Surrogate-model predictions

At the ML-HSE06 level, a complex of a Nb atom occupying a Hf site and a Cu atom at an interstitial site in monoclinic HfO2 (P21/c) (remark: shallow levels aren't counted) shows a E(+2/+1) − E_VBM of 3.43 eV.